# Properties predicted by machine learning for materials that may not exist (not simulated directly)

CaBr₂ (calcium bromide) in #61
functional: ML-r2SCAN
zero-point energy (ZPE): 21.7 meV/atom

CoCu₃TcClO₈ in #82
functional: ML-r2SCAN+U
zero-point energy (ZPE): 63.5 meV/atom

Cu₂ZnSiTeSe₃ in #8
functional: ML-r2SCAN
zero-point energy (ZPE): 30.6 meV/atom

Cr₃Ga₂S₂ in #166
functional: ML-r2SCAN
zero-point energy (ZPE): 37.8 meV/atom

F₃N in #71
functional: ML-r2SCAN+rVV10
zero-point energy (ZPE): 66.5 meV/atom

AcPu₂N₄ in #9
functional: ML-r2SCAN
zero-point energy (ZPE): 50.2 meV/atom

CeCuBi in F-43m
functional: ML-r2SCAN+rVV10
zero-point energy (ZPE): 18.8 meV/atom

La₃CuTlSe₇ in #173
functional: ML-r2SCAN+rVV10
zero-point energy (ZPE): 21.8 meV/atom

YTi₄Sn₆ in #121
functional: ML-r2SCAN
zero-point energy (ZPE): 27.5 meV/atom

Ba6Nd2Sb2MoO17 in P21/m
functional: ML-r2SCAN+U
zero-point energy (ZPE): 53.3 meV/atom

AgScCr₄S₈ in #216
functional: ML-r2SCAN
zero-point energy (ZPE): 43.7 meV/atom

Ca₂MgCu₂ in #71
functional: ML-r2SCAN
zero-point energy (ZPE): 26.6 meV/atom

Mg3Zn2Ag5B5S15 in P-1
functional: ML-r2SCAN+rVV10
zero-point energy (ZPE): 52.1 meV/atom

In₃MgAlS₇ in #173
functional: ML-r2SCAN
zero-point energy (ZPE): 40.5 meV/atom

AgPbCl₃ in #8
functional: ML-r2SCAN+rVV10
zero-point energy (ZPE): 20.7 meV/atom

Ca₈Y₅Er₂Mg₄Te₂Pd in #44
functional: ML-r2SCAN
zero-point energy (ZPE): 23.6 meV/atom

CoTiNbO6 in P42nm
functional: ML-r2SCAN+U
zero-point energy (ZPE): 75 meV/atom

RbUO₃Br in #11
functional: ML-r2SCAN
zero-point energy (ZPE): 46.5 meV/atom

CsGdCdS₃ in #63
functional: ML-r2SCAN+rVV10
zero-point energy (ZPE): 28.6 meV/atom

ordered Zn₃Ga₂Te₃.₆Se₂.₄ in #111
functional: ML-r2SCAN+rVV10
zero-point energy (ZPE): 25.7 meV/atom

Cr2MoPaO6 in P1
functional: ML-r2SCAN+U
zero-point energy (ZPE): 63.0 meV/atom

InTb2OsS6 in P21/c
functional: ML-r2SCAN
zero-point energy (ZPE): 36.8 meV/atom

ZrOF₂ (zirconyl fluoride) in #20
functional: ML-r2SCAN+rVV10
zero-point energy (ZPE): 61.7 meV/atom

TlHIF₇ in #2
functional: ML-r2SCAN
zero-point energy (ZPE): 67.8 meV/atom